ML-r²SCAN predicts that a (311)-oriented surface of LiCa6Cu22 (space group Fm-3m) has a specific surface energy of 1.12 J/m².
ML-HSE06 predicts that Ni2MnGeO6 (space group R-3) has a clamped-ion dielectric permittivity ε(∞) of 5.72.
ML-r2SCAN+rVV10 with HSE06 band edges gives the B2 HoRh(110)/TiO2(112) (I41/amd) contact (remark: this method failed a lab check; 4f levels left out) an n-type barrier height of 0.14 eV.
ML-r²SCAN gives RbLiPtF6 (space group P312) a heat of formation of -2.35 eV per atom.
ML-r2SCAN with HSE06 band edges predicts that LaCu2 on AlSb(001) (remark: this method failed a lab check) has an n-type barrier height of 0.57 eV.
ML-r²SCAN predicts that La5Zn4In (space group P4/mmm) has a predicted band-gap energy of 0.00 eV.
ML-r2SCAN+rVV10 gives a (11-20)-oriented surface of Nb3Ta2Sb3C (space group P63/mcm) a workfunction of 4.51 eV.
ML-r2SCAN+rVV10 gives Cd(0001) on Sn-ended SrSnO3(010) (orthorhombic perovskite structure) (remark: this method failed a lab check) an ideal work of separation (W_sep) of 1.01 J/m².
ML-r2SCAN and PBEsol gives ordered GdFe2I0.875Cl0.125O4 (space group P4/mmm) a clamped-ion dielectric permittivity ε(∞) of 6.92.
ML-r2SCAN+U predicts that Ag2ZnSi2O6 (space group C2) has an effective mass of holes of 4.4 mₑ.
ML-r²SCAN predicts that a V_N^{×} center in C4H6ON2S2 (space group P-1) (N-rich chemical potentials) has a ΔEf of 1.59 eV.
ML-r2SCAN+rVV10 predicts that a-Si–Al–O–N (25.3 at.% Si, 11.3 at.% Al, 55.2 at.% O and 8.2 at.% N) (remark: a learned potential made the glass) has a volumetric mass density of 2.55 g/cm³.